However they are worded, all statements below give machine-learned estimates of the named method's results, not calculations or measurements. Some random noise has been added.

For Pt at the Ge position neighboring Ta at the Ge position (Pt$_{\mathrm{Ge}}$–Ta$_{\mathrm{Ge}}$) in zinc-blende Si$_{0.5}$Ge$_{0.5}$ (ordered alloy phase), ML-predicted HSE06 hybrid DFT gives the E$_{bind}$ (neutral defects, energy cost of separating the pair) as 1.7 eV.
System: a ruthenium-vacancy complex in diamond-cubic Ge; functional: ML-predicted HSE06 hybrid DFT; pairing energy (neutral defects, isolated defects minus complex): 1.76 eV.
The ML-predicted HSE06 hybrid DFT result for the complex binding energy (energy cost of separating the pair) for neutral defects of S on Si's site next to interstitial O in diamond cubic Si (Fd-3m) is 0.78 eV.
[ML-predicted HSE06 hybrid DFT] The Eb (neutral defects, positive = bound) for the Mn_Si-Ta_Ge associate in zinc-blende SiGe (F-43m, chemically ordered alloy) is 2.4 eV.
In this work, the binding energy (positive if they attract) (between neutral defects) for a vacancy of Ge next to Sb on Si's site in zinc-blende SiGe (F-43m, an ordered alloy) at the ML-predicted HSE06 hybrid DFT level is 1.6 eV.
